A fitted model's guesses for real and hypothetical materials (not calculations):

## LaMg4Cu2 in P4_2/mnm, #136
ML-r2SCAN meta-GGA results
bulk elastic modulus: 53 GPa

## LaNbB4 in P6/mmm
ML-r2SCAN meta-GGA results
bulk elastic modulus: 205 GPa

## RaBaGe in F-43m, #216
ML-r2SCAN meta-GGA results
bulk elastic modulus: 21.8 GPa

## NbAg2Ir2 in C2/m
ML-r2SCAN meta-GGA results
bulk elastic modulus: 193 GPa

## Cs2ThI6 in Fm-3m, #225
ML-r2SCAN+rVV10 results
bulk elastic modulus: 13.0 GPa

## NiRh2Cu in P4mm
ML-r2SCAN meta-GGA results
bulk elastic modulus: 222 GPa

## Cs3Sn2GeP3 in P42/m
ML-r2SCAN meta-GGA results
bulk elastic modulus: 16.0 GPa

## BaLiFeSiTe4 in P3_1, #144
ML-r2SCAN meta-GGA results
bulk elastic modulus: 28.5 GPa